{"compound": "Ag(001) on a TiC(110) (rock salt type) substrate", "method": "ML-r2SCAN+rVV10", "remark": "this method failed a lab check", "work of separation [J/m²]": 2.37}
{"compound": "Pt(001) on a TaN(110) (rock salt structure) substrate", "method": "ML-r2SCAN+rVV10", "remark": "this method failed a lab check", "work of separation [J/m²]": 4.87}
{"compound": "BaSi2 (barium disilicide)", "space_group": "#191", "system": "(10-12) surface", "method": "ML-PBEsol", "surface energy [J/m2]": 0.52}
{"compound": "LaScPt2Zn", "space_group": "I-4m2", "method": "ML-r2SCAN+rVV10", "bulk modulus [GPa]": 112}
{"compound": "amorphous Te0.66Se0.15Sb0.1Ge0.09", "method": "an ML model of a learned potential", "density [g/cm³]": 5.49}
{"compound": "NaY2Nb3Ru8Ge5", "space_group": "P4/mmm", "method": "ML-r2SCAN+rVV10", "energy of formation [eV/atom]": -0.51}
{"compound": "ZrSe1.45N0.36/GaN heterojunction", "method": "ML-r2SCAN with hybrid band edges", "remark": "a learned potential made the glass; this method failed a lab check", "electron barrier [eV]": 0.61}
{"compound": "Ba2Sr2CaCl10", "space_group": "#12", "method": "ML-r2SCAN+rVV10", "mean electron mass [m_e]": 0.91}
{"compound": "Y8CN7", "space_group": "Fm-3m", "system": "C and N on each other's sites, charge: 0", "method": "ML-r2SCAN", "energy to exchange two nearby atoms [eV]": 0.14}
{"compound": "Y5Fe10Ge11Ir3", "space_group": "#12", "system": "V_Ge migration, path: the easiest", "method": "ML-r2SCAN on a learned potential's paths", "migration barrier [eV]": 1.14}
{"compound": "amorphous As37Ag13Se50", "method": "ML-r2SCAN+rVV10", "remark": "a learned potential made the glass", "formation energy [eV/atom]": -0.01}
{"compound": "fcc copper", "system": "dilute Ba impurity", "method": "ML-r2SCAN", "heat of solution from its element [eV]": 4.31}